Rough figures, taken from calculations and perturbed at random

Task: estimate the approximate r2SCAN result for carbon migration by the interstitial mechanism in Al2O3 (space group R-3c) (corundum, charge +4) (remark: r2SCAN's barrier changed by +0.65 eV from the smaller supercell to the larger, so it may not be converged in the cell's size).
Answer: migration barrier (in all three dimensions) 3.23 eV

Task: estimate the approximate r2SCAN result for N_O bound to a nearest-neighbour O vacancy in the -1 charge state in HfSiO4 (zircon-type) (remark: At the highest saddle the closed shell isn't the lowest electronic state).
Answer: diffusion barrier (along [0 1 0]) 4.03 eV

Q: What does approximate r2SCAN give for the +2 state of Zn in interstitial configuration in 3C-SiC?
A: The rate-limiting migration barrier (in all three dimensions) is 1.77 eV.

Q: What does approximate r2SCAN give for Ga migration by the vacancy mechanism in SnO2 (space group P42/mnm) (rutile, on Sn's site, paired with a vacancy of Sn, charge -5) (remark: r2SCAN's barrier changed by -0.32 eV from the smaller supercell to the larger, so it may not be converged in the cell's size; The guest and the vacancy have formal charges of one sign, so they may repel, and be kept together only by the definition)?
A: The activation energy for migration (along [0 0 1]) is 2.19 eV.

Task: estimate the approximate r2SCAN result for Sc(Ga) diffusing via V(Ga) [-3] in zinc-blende GaP.
Answer: migration barrier (in all three dimensions) 2.23 eV

Task: estimate the approximate r2SCAN result for Ti_Ta + V_Ta complex in WC-type TaN.
Answer: hopping barrier for long-range diffusion (within the (0 0 1) plane) 3.65 eV

Task: estimate the approximate r2SCAN result for migration of interstitial tin in Cu2O (space group Pn-3m) (cuprite, charge +2).
Answer: hopping barrier for long-range diffusion (in all three dimensions) 0.6 eV

Task: estimate the approximate r2SCAN result for mobile interstitial Ag in charge state 0 in BN (space group F-43m) (zinc-blende, unpaired electrons: 1).
Answer: long-range migration barrier (in all three dimensions) 2.65 eV

Q: What does approximate HSE06 give for the Ru interstitial [+2] in GaN (wurtzite) (remark: At the highest saddle the closed shell isn't the lowest electronic state; If the spin changes on the way, to 2 unpaired electrons, the barrier in r2SCAN could be as low as 2.25 eV; If the spin changes on the way, to 2 unpaired electrons, the barrier in HSE06 could be as low as 2.46 eV)?
A: The activation energy for migration (within the (0 0 1) plane) is 2.72 eV.

Q: What does approximate r2SCAN give for Ta_Ti with a neighbouring V_Ti in TiC (space group Fm-3m) (rock-salt) (remark: The search reached its limit of time before it had tried every likely hop, so a lower path is likelier than usual; The C atoms round a vacancy of Ti can bond to each other in many ways, of which a search meets only some)?
A: The migration barrier (in all three dimensions) is 6.78 eV.

Q: What does approximate r2SCAN give for arsenic migration by the interstitial mechanism in Ge (space group Fd-3m) (diamond-cubic, charge +1)?
A: The migration barrier (in all three dimensions) is 0.21 eV.

Q: What does approximate r2SCAN give for Cl interstitial, q = +1 in wurtzite BeO?
A: The kinetic barrier to long-range diffusion (within the (0 0 1) plane) is 2.03 eV.

Task: estimate the approximate r2SCAN result for the interstitial B atom in charge state +3 in TiO2 (space group P42/mnm) (rutile).
Answer: migration energy (along [0 0 1]) 0.23 eV

Q: What does approximate HSE06 give for the interstitial Au atom carrying total charge +1 in SnO (tetragonal)?
A: The migration barrier (within the (0 0 1) plane) is 0.65 eV.

Q: What does approximate r2SCAN give for vacancy-mediated Ca diffusion in Ga2O3 (space group C2/m) (β-phase, on Ga's site, paired with a vacancy of Ga, charge -4) (remark: The guest and the vacancy have formal charges of one sign, so they may repel, and be kept together only by the definition; In r2SCAN a form with the empty site further from the guest, or the host further rearranged, lies up to 0.5 eV below the lowest compact form; The r2SCAN search in 90 sites also met a path whose top is at only about 1.8 eV)?
A: The kinetic barrier to long-range diffusion (along [0 1 0]) is 1.84 eV.

Task: estimate the approximate r2SCAN result for Ni_Ag + V_Ag complex in Ag (fcc).
Answer: kinetic barrier to long-range diffusion (in all three dimensions) 1.14 eV